{"compound": "tetragonal YbCrPdP2", "space_group": "I-4m2, No. 119", "method": "ML-r²SCAN", "predicted band gap [eV]": 0.0}
{"compound": "C14H20O4", "space_group": "P-1", "system": "C on H's site, in the growth that favours it most", "method": "ML-r²SCAN with HSE06 band edges", "remark": "further charges may be stable", "formation energy with Fermi level in mid gap [eV]": 1.9}
{"compound": "a-Hf38Zn29P33 (at.%)", "method": "ML-r²SCAN", "remark": "a learned potential made the glass; the modulus is about 15% above a fully relaxed glass's", "Young's modulus [GPa]": 120}
{"compound": "VZrZn2", "space_group": "Fm-3m", "system": "(110) surface", "method": "ML-r²SCAN", "work function [eV]": 4.2}
{"compound": "Pt", "space_group": "Fm-3m", "system": "dilute Si solute", "method": "ML-r²SCAN", "heat of solution from its element [eV]": -1.4}
{"compound": "BeInAlSe3S", "space_group": "P1", "method": "ML-r²SCAN and r²SCAN+rVV10", "static dielectric constant": 9}
{"compound": "amorphous Zn50Zr33Ba17 oxide", "method": "ML-r²SCAN", "remark": "a learned potential made the glass", "static dielectric constant": 17}
{"compound": "Fm-3m Rh(111) on I4/mmm Ba2PbO4(110)", "method": "ML-r²SCAN+rVV10", "remark": "this method failed a lab check", "work of separation [J/m²]": 1.8}
{"compound": "rhombohedral Na2ScGaBr6", "space_group": "R3, No. 146", "method": "ML-r²SCAN+rVV10", "hole mass [m_e]": 1.8}
{"compound": "orthorhombic Mn7Nb2Al14Ga21Au", "space_group": "Cccm, No. 66", "method": "ML-r²SCAN", "shear modulus [GPa]": 66}
{"compound": "single-layer α-In2Se3 (tetrahedral In down) contacted by Ru (10-11)", "method": "ML-r²SCAN+rVV10", "unrelaxed work of separation [J/m²]": 4.2}
{"compound": "monoclinic Gd2W4O15", "space_group": "P2/c, No. 13", "method": "ML-r²SCAN and HSE06", "static dielectric constant": 9}
{"compound": "non-crystalline Ge14Sb57Se29 (at.%)", "method": "ML-r²SCAN+rVV10", "remark": "a learned potential made the glass", "Young's modulus [GPa]": 29}
{"compound": "monoclinic bismuth phosphide", "space_group": "P2/m, No. 10", "method": "ML-HSE06", "predicted band gap [eV]": 0.0}
{"compound": "orthorhombic CsBiZr2S6", "space_group": "Pnma, No. 62", "method": "ML-HSE06", "predicted band gap [eV]": 2.3}
{"compound": "non-crystalline Ta2O5–Bi2O3–Nb2O5 (50 mol% Ta2O5, 43 mol% Bi2O3, 7 mol% Nb2O5)", "method": "ML-r²SCAN", "remark": "a learned potential made the glass", "static dielectric constant": 25}
{"compound": "BaF2 (110) deposited on Zn2V2O7 (110)", "method": "ML-r²SCAN+rVV10 with HSE06 band edges", "valence offset (film less substrate) [eV]": -1.8}
{"compound": "MgBe2N2", "space_group": "P-3m1", "method": "ML-G0W0 with spin-orbit coupling", "predicted band gap [eV]": 6.4}
{"compound": "La2Sb on O-terminated diamond(001)", "method": "ML-r²SCAN", "interface energy [J/m²]": -5.5}
{"compound": "triclinic In4SiSnPt3", "space_group": "P1, No. 1", "method": "ML-r²SCAN+rVV10", "shear modulus [GPa]": 39}
{"compound": "rhombohedral Ba2SrTeO6", "space_group": "R-3, No. 148", "system": "La on the Ba site (LaBa)", "method": "ML-DD-RSH-CAM", "remark": "further charges may be stable", "transition level above valence band (+1/0) [eV]": 5.8}
{"compound": "monoclinic Y8Cu3Pd3Pt2", "space_group": "P21, No. 4", "method": "ML-r²SCAN+rVV10", "formation energy [eV per atom]": -0.7}
{"compound": "(Ce,La)Ox-inserted amorphous SiO2/HfO2 (inserted cations: 50% Ce, 50% La)", "method": "ML-r²SCAN", "remark": "a learned potential made the glass; this method failed a lab check; the HfO2 is largely crystalline", "threshold shift [V]": -0.54}
{"compound": "monoclinic K2Al2SeS3O16", "space_group": "P21/m, No. 11", "method": "ML-r²SCAN", "electron effective mass [electron masses]": 4}